Machine-learning estimates, not calculations

| Compound | Functional | Remark | W_sep [J/m²] |
|---|---|---|---|
| Pm-3m TiRu(111) grown on Pm-3m HoRh(111) | estimated r2SCAN+rVV10 | - | 4.07 |
| Be(0001) on Ta-ended TaN(10−11) (tungsten carbide structure) | estimated r2SCAN+rVV10 | this method has passed no lab check, and failed one on pairs that react | 4 |
| R-3m RbPrSe2(0001) grown on F-43m CuI(111)B | estimated r2SCAN+rVV10 | - | 0.49 |
| Fm-3m YH2(110) on Fm-3m LaMg3(110) | estimated r2SCAN+rVV10 | - | 1.62 |
| I4/mcm Nb5Si3(100) grown on R-3c Fe2O3(10-11) | estimated r2SCAN+rVV10 | this method failed a lab check: work of separation | 3.54 |
| Fd-3m YPt2(110) on Fd-3m LuIr2(110) | estimated r2SCAN+rVV10 | - | 4.63 |
| P63/mmc Ti2AlN(0001) grown on Im-3m Li(110) | estimated r2SCAN+rVV10 | - | 2.21 |
| Im-3m Ta(100) grown on Pmc21 ScAlN2(010) [wurtzite (10-10)] | estimated r2SCAN+rVV10 | this method failed a lab check: work of separation | 2.7 |
| P63/mcm Zr5Ge3(10-10) on Pm-3m ScAl3(110) | estimated r2SCAN+rVV10 | - | 3.1 |
| Imma BaAg2(011) grown on Pnma CaH2(001) | estimated r2SCAN+rVV10 | this method failed a lab check: work of separation | 1.07 |
| P63/mmc Ti2InN(10-10) grown on Fm-3m PtIn2(110) | estimated r2SCAN+rVV10 | - | 1.48 |
| Fm-3m RbF(100) grown on Pmc21 InGaN2(100) [wurtzite (11-20)] | estimated r2SCAN+rVV10 | - | 0.97 |
| Fm-3m Cu(110) grown on Fm-3m Rb2PtCl6(110) | estimated r2SCAN+rVV10 | this method failed a lab check: work of separation | 0.66 |
| F-43m NbRuSb(100) grown on I41/amd ThCl4(001) | estimated r2SCAN+rVV10 | - | 0.87 |
| Fd-3m Lu2Ti2O7(110) grown on Fm-3m PbS(110) | estimated r2SCAN+rVV10 | - | 0.57 |
| Fm-3m Al(111) grown on Pnma NiSi(111) | estimated r2SCAN+rVV10 | - | 3.06 |
| I4/mcm CoSn2(101) grown on R-3m Bi(01-12) | estimated r2SCAN+rVV10 | - | 0.87 |
| Pm-3m ZrIr3(111) on P63mc AlN(11-20) | estimated r2SCAN+rVV10 | this method failed a lab check: work of separation | 2.77 |
| Pm-3m TbZn(100) grown on P4132 Nb3Al2C(100) | estimated r2SCAN+rVV10 | - | 3.47 |
| Pnma Ni3B(010) on Pm-3m VTc(110) | estimated r2SCAN+rVV10 | - | 5.31 |
| Pm-3m LaMg(110) on Pm-3m VIr3(100) | estimated r2SCAN+rVV10 | - | 3.89 |
| Pnma SrHfO3(010) grown on Pnnm FeSe2(101) | estimated r2SCAN+rVV10 | - | 0.76 |
| I4/mcm Ni2B(211) grown on P4/mmm TiAlN2(001) [rock salt (100)] | estimated r2SCAN+rVV10 | - | 3.02 |
| I-4 Cu2ZnSnS4(001) grown on F-43m GaP(100) | estimated r2SCAN+rVV10 | - | 1.82 |